Properties predicted by machine learning:

| formula | space group | case | theory | heat of solution from its element [eV] |
|---|---|---|---|---|
| titanium (Ti) | P63/mmc | dilute limit of Cu doping | ML-r²SCAN | 0.4 |
| tin (Sn) | I41/amd | dilute limit of Ni doping | ML-r²SCAN | 0.6 |